Within ML-r2SCAN+rVV10, the RaBa(O₂)₂(131) surface in Cmmm, No. 65 is found to have a surface energy of 0.59 J/m^2. Within ML-r2SCAN with HSE06 band edges, Hf₅Ge₃ on a β-Ga₂O₃ (001) substrate (remark: this method failed a lab check) is found to have an electron barrier height of -0.06 eV. Within ML-HSE06, Tl₂CuHgCl₆ in Fmm2, No. 42 is found to have a predicted band-gap energy of 2.24 eV. Within ML-r²SCAN, Li₃BS₄ in Pmn2₁, No. 31 is found to have a conduction-band effective mass of 1.09 mₑ. Within ML-r2SCAN+rVV10 with HSE06 band edges, the Al₃Sc (111)/Al-ended LiAlO₂ (101) (γ-LiAlO2 type) interface is found to have an electron barrier height of 2.50 eV. Within ML-HSE06, Cs₅PHO₇F₁₃ in P2₁, No. 4 is found to have an electronic dielectric constant of 2.00. Li₅AgTa₂Te₈ in P1̄, No. 2 was studied in ML-r²SCAN, where its compression modulus equals 11.8 GPa. Within ML-r2SCAN+rVV10, CaS (100) (Fm3̄m)/Li₂AgSb (110) (F4̄3m) (remark: this method failed a lab check) is found to have an ideal work of separation (W_sep) of 0.62 J/m^2. Within ML-r2SCAN+rVV10, the Pt (001)/C-ended W₂C (110) (ζ-Fe2N type) interface (remark: this method failed a lab check) is found to have a separation work of 3.93 J/m^2. La₁₇AlNi₄Ag₁₂ in R3̄m, No. 166 was studied in ML-r²SCAN, where its shear modulus equals 15.4 GPa. Within an ML model of the study of adsorption in HSE06+D4 (starting from r2SCAN's structures), the (010) face of Cu₂P₂O₇ (copper pyrophosphate) in P1̄, No. 2 is found to have a H₂O adsorption energy (HSE06+D4) of -0.98 eV. Y2Be(TiO4)2(TeO3)2 in P-1 was studied in ML-HSE06, where its electronic dielectric constant equals 4.06. 4H-SiC covered by amorphous Al₂Ti₂O₇ was studied in ML-r2SCAN with hybrid band edges (remark: a learned potential made the glass; this method failed a lab check), where its electron barrier height equals -0.03 eV. RbSeS2 in P1 was studied in ML-r2SCAN+rVV10, where its hole mass equals 1.48 mₑ. Within ML-r²SCAN, MgAu5Zn6 in Immm is found to have a formation energy of -0.24 eV per atom. Within ML-HSE06, K₂Zr₃Si₄Au₃O₉ in P1̄, No. 2 is found to have a predicted band-gap energy of 0.00 eV. PtAl2 in Fm-3m was studied in ML-PBEsol with spin–orbit coupling, where its ρ(300 K) equals 7.1 μΩ cm. Within ML-HSE06, Lu₃Mg₆Ga₂Ag₅S₁₆ in P1̄, No. 2 is found to have a formation energy of -1.27 eV per atom. La on amorphous Al2O3 with 7 O/nm² between them was studied in ML-r²SCAN (remark: a learned potential made the glass), where its W_sep (unrelaxed) equals 2.91 J/m^2. Within ML-r2SCAN+rVV10 with HSE06 band edges, the MgS (100) (Fm3̄m)/C (110) (Fd3̄m) interface, fit 2 is found to have a valence band offset ΔEv (positive if lower in the substrate) of -0.58 eV. Within ML-r²SCAN, PdSn₃ on an AlP (110) substrate is found to have an interfacial energy of 0.86 J/m^2. Within ML-r2SCAN+U, the (011̄2) face of MnGeO₃ (manganese metagermanate) in R3̄c, No. 167 is found to have a VBM depth below vacuum of 5.47 eV. A neutral Al-site vacancy in TmPtAl in Pnma, No. 62 (Al-rich) was studied in ML-r²SCAN, where its formation energy equals 2.19 eV. amorphous Ge27Si13Te60 was studied in ML-r2SCAN+D3 (remark: a learned potential made the glass), where its formation energy per atom equals 0.05 eV per atom.